Estimates for ideal, clean interfaces

I4/mcm Mo2B(001) on R-3c LaAlO3(01-12); ML-predicted r2SCAN+rVV10 (remark: this method failed a lab check: work of separation); work of separation per unit area: 2.06 J m⁻²
C2/m TaSb2(001) on Pm-3m Ti3AlN(110); ML-predicted r2SCAN+rVV10; work of separation per unit area: 3.65 J m⁻²
cubic FeNi3(110) on a cubic Ag(100) substrate; ML-predicted r2SCAN+rVV10; work of separation per unit area: 2.68 J m⁻²
hexagonal Be(10-10) on a monoclinic CuAl(10-1) substrate; ML-predicted r2SCAN+rVV10; work of separation per unit area: 2.56 J m⁻²
P-3m1 AgScSe2(10-10) on P41212 TeO2(110); ML-predicted r2SCAN+rVV10; work of separation per unit area: 0.85 J m⁻²
P63/mmc Cr2AlC(10-10) on P63/mmc Hf(0001); ML-predicted r2SCAN+rVV10; work of separation per unit area: 3.3 J m⁻²
cubic LaTe(100) on a hexagonal Ho(10-11) substrate; ML-predicted r2SCAN+rVV10; work of separation per unit area: 1.3 J m⁻²
YOF(0001)/Zr(0001) interface; ML-predicted r2SCAN+rVV10 (remark: this method failed a lab check: a work of adhesion's change between two substrates); interface separation energy: 0.84 J m⁻²
rhombohedral NiS(11-20) on a tetragonal Hf2Ge(112) substrate; ML-predicted r2SCAN+rVV10; work of separation per unit area: 3.77 J m⁻²
Fm-3m LiF(100) on R-3m SnSb2Te4(0001); ML-predicted r2SCAN+rVV10; work of separation per unit area: 0.2 J m⁻²
tetragonal TiSb2(101) on a monoclinic MgMoO4(110) substrate; ML-predicted r2SCAN+rVV10 (remark: this method failed a lab check: work of separation); work of separation per unit area: 0.66 J m⁻²
orthorhombic TaB(001) on a monoclinic Y2GeO5(20-1) substrate; ML-predicted r2SCAN+rVV10 (remark: this method failed a lab check: work of separation); work of separation per unit area: 2.01 J m⁻²
V-terminated VB2(0001)/La(001) interface; ML-predicted r2SCAN+rVV10 (remark: this method has passed no lab check, and failed one on pairs that react); interface separation energy: 2.83 J m⁻²
orthorhombic Bi2Al4O9(010) on a cubic KZnF3(110) substrate; ML-predicted r2SCAN+rVV10; work of separation per unit area: 0.32 J m⁻²
orthorhombic Ru2Si(010) on an orthorhombic CaPtO3(110) substrate; ML-predicted r2SCAN+rVV10 (remark: this method failed a lab check: work of separation); work of separation per unit area: 3.46 J m⁻²
rhombohedral Mo3Te4(10-11) on a tetragonal Cu2HgSiTe4(110) substrate; ML-predicted r2SCAN+rVV10 (remark: this method failed a lab check: work of separation); work of separation per unit area: 0.66 J m⁻²